Estimates, from a fitted model

For each compound: ML-estimated band gap [eV]; ML-estimated formation enthalpy [eV per atom]
Eu3W4O16F is 3.62, -2.85
BrO2F is 4.43, -0.30
potassium cerium sulfide (KCeS₃) is 2.24, -1.77
cesium rubidium indium phosphide (Cs₂.₂Rb₀.₈InP₂) is 1.41, -0.54
aluminum rhodium manganese oxide (Al₀.₈Rh₀.₂MnO₂) is 3.91, -2.60
Ag₃SF is 1.26, -0.51
Cu₃O₄P is 2.36, -1.40
SrSb₂F₁₂ is 6.73, -2.77
Gd₃MoI₃O₆ is 2.24, -2.68
tetragonal FeBi₀.₁Sb₁.₉O₄ [P4₂/mbc] is 1.86, -1.47
Ba0.02Cu0.98H6N4O5 is 3.11, -0.38
Pr₃RuON₄ is 0.64, -1.56
Cu₃Ni₀.₀₂Cd₁.₉₈Y₃O₈ is 2.67, -2.31
LuPSe₃S is 2.11, -1.00
barium niobium oxide (Ba₂Nb₂O₇) is 3.80, -3.18
strontium hafnium tin oxide (Sr₂HfSnO₆) is 4.52, -3.16